Surrogate-model predictions for materials that may not exist.

Task: estimate the ML-DFT (r2SCAN) result for the (102) tetragonal CeIr$_4$Si$_3$ surface (P4/mmm).
Answer: adsorption energy of H by r2SCAN -0.77 eV

Q: What does an ML model of the study of adsorption in HSE06+D4 (starting from r²SCAN's structures) give for the (0001) trigonal Ag$_3$PO$_4$ surface (P$\bar{3}$m1)?
A: The adsorption energy of H by HSE06+D4 is 0.34 eV.

Q: What does ML-RPBE give for the (001) tetragonal Sc$_5$Pd$_{25}$Te$_8$ surface (I4/m)?
A: The adsorption energy of H by RPBE is -0.14 eV.

Task: estimate the ML-BEEF-vdW, on RPBE's structures result for the (0001) rhombohedral FePt$_6$Sn surface (R$\bar{3}$m).
Answer: adsorption energy of C by BEEF-vdW 2.60 eV

Task: estimate the ML-RPBE result for the (010) monoclinic HfTi$_5$As$_5$ surface (C2/m).
Answer: adsorption energy of H by RPBE -0.43 eV

Q: What does ML-RPBE give for the (110) surface of Ni5Cd2GeB2 (P4/mbm)?
A: The adsorption energy of CO by RPBE is -0.98 eV.

Q: What does ML-BEEF-vdW, on RPBE's structures give for the (111) surface of MgO (Fm-3m)?
A: The adsorption energy of OH by BEEF-vdW is -0.08 eV.

Q: What does an ML model of the study of adsorption in HSE06+D4 (starting from r²SCAN's structures) give for the (100) surface of Sn3O2Br2 (C2/m)?
A: The adsorption energy of H by HSE06+D4 is 1.25 eV.

Task: estimate the ML model of the study of adsorption in HSE06 (starting from r²SCAN's structures) result for the (10$\bar{1}$) monoclinic SrPd$_3$Sb$_2$ surface (C2/m).
Answer: adsorption energy of S by HSE06 -1.02 eV

Task: estimate the ML-DFT (r2SCAN) result for the (110) tetragonal TiRhCu surface (I4mm).
Answer: adsorption energy of O by r2SCAN -1.55 eV

Task: estimate the ML-RPBE result for the (112) tetragonal PmZn$_2$Al$_2$ surface (I4/mmm).
Answer: adsorption energy of N by RPBE -0.66 eV

Q: What does ML-BEEF-vdW, on RPBE's structures give for the (010) monoclinic Ca$_4$Cu$_2$ZnSn$_5$ surface (Pm)?
A: The adsorption energy of S by BEEF-vdW is -1.92 eV.